Output of a DFT surrogate.

We ran ML-r2SCAN+rVV10 on the (100) surface of Cu2GeTeSe2 (Imm2) and found that its E_vac − E_F is 5.15 eV. We ran ML-r2SCAN on Sc₄IrCa₃ (Im-3m, no. 229) and found that its predicted E_g is 0.00 eV.